Estimates from a network trained on simulations for possibly hypothetical materials (not simulated directly).

crystal & symmetry & functional & result \\
\hline
LiNaNbOF$_5$ & Pna2$_1$ & ML-r²SCAN & high-frequency dielectric constant ε$_∞$ 2.23 \\
BiGaO$_3$ & Pban & ML-r²SCAN & electronic dielectric permittivity ε$_{el}$ (r2SCAN meta-GGA) 5.41 \\